Estimated by a model fitted to DFT

Fm-3m Ac(110) on P63/mmc CaIn2P2(10-10)
functional: ML-r²SCAN+rVV10
remark: this method failed a lab check: work of separation
work of separation: 1.5 J/m²

I41/amd Sn(100) on Fm-3m Co(100)
functional: ML-r²SCAN+rVV10
work of separation: 2.9 J/m²